Estimates, from a fitted model

ML-estimated shear modulus [GPa]:
Re-Sn-Mn compound Re2SnMn | 77
Fe1.17Zn1.755Ca0.081Mg0.069Al1.9Si3O12 | 79
tantalum gallium oxide (Ta4GaO3) | 102
B6Co | 149
B4O | 177
Cu2In0.07Ge0.93Se3 | 21.8
gold germanide (Au0.97Ge0.03) | 24.0
La-Al-Au compound LaAl0.2Au4.8 | 27.5
Ag2Ge4O9 (P-3c1) | 40.4
Na3GaF6 | 25.7
Ni4Sb11.35Sn0.65 | 43.1
V-Co compound VCo | 71
Ti2Nd2S2O5 | 62
dysprosium strontium bismuth oxide (Dy2SrBi2O7) | 43.4
zinc hafnium nitride (ZnHfN2) | 91
Mg0.99Mn0.01O2H2 | 36.9